Estimates from a network trained on simulations for real and hypothetical materials (not simulated directly)

YVGa [I4/mmm], (001) surface / ML-r2SCAN meta-GGA / r²SCAN adsorption energy of H: -0.4 eV
Zn4SeS3 [R3m, rhombohedral], (11-23)-oriented surface / ML-r2SCAN meta-GGA / r²SCAN adsorption energy of F: 0.7 eV
V16Zn2Pt5W [Pmmm, orthorhombic], (001)-oriented surface / ML-RPBE / RPBE-calculated adsorption energy E_ads for CH3: 0.1 eV
Ru5Pt [Cmmm], (081) surface / an ML model of the study of adsorption in HSE06+D4 (starting from r²SCAN's structures) / CO adsorption energy (HSE06+D4): -2.5 eV
Ti2Rh5Ga [Pbam, orthorhombic], (100)-oriented surface / ML-r2SCAN meta-GGA / DFT-r2SCAN NH3 adsorption energy: -1.2 eV
ZrNiGe [P-62m, hexagonal], (11-21)-oriented surface / ML-r2SCAN meta-GGA / r²SCAN adsorption energy of F: -2.4 eV
fcc In, (111)-oriented surface / an ML model of the study of adsorption in HSE06 (starting from r²SCAN's structures) / energy of adsorption of CO from the Heyd–Scuseria–Ernzerhof (HSE06) functional: -0.1 eV
CoSnNb2O8 [C2/m, monoclinic], (001)-oriented surface / ML-BEEF-vdW, on RPBE's structures / adsorption energy ΔE_H calculated with the BEEF-vdW functional: -0.1 eV
LaSr4Nb4 [C2/m, monoclinic], (001)-oriented surface / ML-RPBE / adsorption energy of atomic carbon at the GGA-RPBE level: 2.8 eV
AuPt2 [Cmmm, orthorhombic], (311)-oriented surface / ML-RPBE / adsorption energy of atomic hydrogen at the GGA-RPBE level: -0.3 eV
C13H20O2 [Cc, monoclinic], (31-1)-oriented surface / an ML model of the study of adsorption in HSE06+D4 (starting from r²SCAN's structures) / H adsorption energy (HSE06+D4): 0.5 eV
Ni3Sn [Pm-3m, cubic], (111)-oriented surface / ML-BEEF-vdW, on RPBE's structures / adsorption energy ΔE_O calculated with the BEEF-vdW functional: 0.3 eV
Co2FeO [P6_3/mmc, hexagonal], (10-10)-oriented surface / an ML model of the study of adsorption in HSE06 (starting from r²SCAN's structures) / HSE06 adsorption energy of O: 0.1 eV
Ni7Pd2B11 [Cmcm, orthorhombic], (010)-oriented surface / ML-BEEF-vdW, on RPBE's structures / adsorption energy ΔE_H calculated with the BEEF-vdW functional: -0.2 eV
Ca2FeIr3 [R-3m, rhombohedral], (0001)-oriented surface / ML-r2SCAN meta-GGA / r²SCAN adsorption energy of O: -1.1 eV
TbFe2SnN [Cmcm, orthorhombic], (112)-oriented surface / an ML model of the study of adsorption in HSE06 (starting from r²SCAN's structures) / HSE06 adsorption energy of H: -1.0 eV
Ca6PdZn [I4/mmm, tetragonal], (100)-oriented surface / ML-r2SCAN meta-GGA / r²SCAN adsorption energy of O: -3.2 eV
Al [Cmce, orthorhombic], (110)-oriented surface / an ML model of the study of adsorption in HSE06+D4 (starting from r²SCAN's structures) / O adsorption energy (HSE06+D4): -1.7 eV
FeCo2Sn3 [Pmma, orthorhombic], (001)-oriented surface / ML-BEEF-vdW, on RPBE's structures / adsorption energy ΔE_H calculated with the BEEF-vdW functional: -0.6 eV
SmSnO2N [P2_1/m, monoclinic], (001)-oriented surface / ML-RPBE / RPBE-calculated adsorption energy E_ads for COOH: -0.3 eV
TaCu3 [P4/nmm], (112) surface / an ML model of the study of adsorption in HSE06 (starting from r²SCAN's structures) / HSE06 adsorption energy of S: -2.7 eV
Ag2Co2O7 [Fd-3m], (311) surface / ML-RPBE / adsorption energy of atomic nitrogen at the GGA-RPBE level: 1.1 eV
C9H5NO3 [Pbcn, orthorhombic], (310)-oriented surface / ML-RPBE / RPBE-calculated adsorption energy E_ads for CH3: 1.2 eV
CrGa4 [P-3m1, trigonal], (0001)-oriented surface / an ML model of the study of adsorption in HSE06+D4 (starting from r²SCAN's structures) / H adsorption energy (HSE06+D4): -0.5 eV